Estimated by a model fitted to DFT

surrogate HSE06 run on bixbyite In2O3, Ge substituting for In next to interstitial N finished: complex binding energy, Ge_In(+1) + N_i(+1) → Ge_In–N_i(+2) = 0.16 eV
ML-HSE06 run on diamond, N on C's site next to O on C's site finished: binding energy of the pair in charge state -1 = 4.43 eV
ML-estimated HSE06 run on HfZrO4 (Pc), single O interstitial next to the Zn_Hf substitutional defect, an ordered alloy finished: association energy for Zn_Hf(0) + O_i(+2) → Zn_Hf–O_i(+2) = 1.44 eV
estimated HSE06 run on θ-Al2O3, one Cu atom in an interstitial position immediately neighbouring Si on the O sublattice finished: fixed-charge binding energy (q = +1) = 1.12 eV
ML-predicted HSE06 run on monoclinic HfO2, nearest-neighbour configuration of Lu on the Hf sublattice and an extra Be atom between lattice sites finished: binding energy of the +1 complex = 0.67 eV
ML-HSE06 run on α-quartz SiO2, B_Si-Cr_i pair finished: binding energy when E_F lies at the conduction band's bottom = 0 eV
estimated HSE06 run on diamond cubic Si, As-on-Si substitution as a nearest neighbour of one Mn atom in an interstitial position finished: complex binding energy, As_Si(+1) + Mn_i(+1) → As_Si–Mn_i(+2) = -0.3 eV
ML-predicted HSE06 run on fluorite CaF2, Zr_Ca substitution beside substitutional Si on the Ca sublattice finished: energy gain upon Si_Ca(+2) + Zr_Ca(+2) → Si_Ca–Zr_Ca(+4) = -0.59 eV
ML-predicted HSE06 run on 4H-SiC, nearest-neighbor pair of a Si atom occupying a C site and a Lu atom occupying a C site finished: defect-pair binding energy for Lu_C(0) + Si_C(0) → Lu_C–Si_C(0) = 0.48 eV
ML-HSE06 run on bulk 2H-MoS2, Te-on-S substitution directly beside the C interstitial finished: binding energy with the Fermi level at the conduction band's bottom = 0.13 eV
ML-HSE06 run on wurtzite GaN, K on Ga's site next to Y on Ga's site finished: equilibrium binding energy at mid-gap = 0.04 eV
estimated HSE06 run on h-BN, O on N's site next to interstitial Cr finished: complex binding energy with E_F at the valence band's top = -2.9 eV
ML-estimated HSE06 run on cubic CdTe, Cu_i-H_i complex finished: binding energy (positive if they attract) (between neutral defects) = 1.09 eV
surrogate HSE06 run on rutile TiO2 (P42/mnm), Mg substituting for Ti paired with Mo replacing a Ti atom finished: neutral-state association energy = 4.71 eV
ML-predicted HSE06 run on rutile SnO2 (P42/mnm), nearest-neighbor pair of an extra, interstitial Cu atom and Li in place of one Sn atom finished: pair binding energy for a Fermi level at mid-gap = 3.87 eV
estimated HSE06 run on β-Ga2O3, carbon atom occupying a gallium site paired with a Sn_Ga substitution finished: binding energy (positive if they attract) (C_Ga(+1) + Sn_Ga(+1) + 2 e⁻ → C_Ga–Sn_Ga(0)) = 0.62 eV
ML-HSE06 run on diamond-cubic Ge (Fd-3m), N on the Ge site paired with a Cl_i interstitial finished: binding energy (positive if they attract) (Fermi level at the conduction band's bottom) = 1.8 eV
ML-HSE06 run on beta-Si3N4 (P63/m), first-neighbour pair formed by the O interstitial and Li substituting for Si finished: charge-neutral pair binding energy = 1.85 eV
ML-HSE06 run on zinc-blende GaP (F-43m), Sn_Ga-Na_i complex finished: binding energy for Sn_Ga(+1) + Na_i(+1) → Sn_Ga–Na_i(+2) = -0.35 eV
ML-estimated HSE06 run on hafnon, HfSiO4, Si_Hf substitutional defect directly beside substitutional Be on the Si site finished: energy released by the reaction Be_Si(+1) + Si_Hf(+1) → Be_Si–Si_Hf(+2) = 1.24 eV
ML-estimated HSE06 run on ZB GaAs, strontium substituting for gallium next to a missing gallium atom finished: binding energy (positive if they attract) (Sr_Ga(-1) + v_Ga(-3) → Sr_Ga–v_Ga(-4)) = -0.33 eV
surrogate HSE06 run on zircon (ZrSiO4), complex of a N atom occupying an O site and a N_i interstitial finished: binding energy at E_F = mid-gap = 1.49 eV
ML-predicted HSE06 run on cuprite Cu2O, Cl on O's site next to interstitial Mn finished: binding energy with the Fermi level at the conduction band's bottom = 0.27 eV
ML-HSE06 run on wurtzite ZnO (P63mc), nearest-neighbor pair of a Cr atom at an interstitial site and As in place of one Zn atom finished: equilibrium binding energy at the valence band's top = -2.78 eV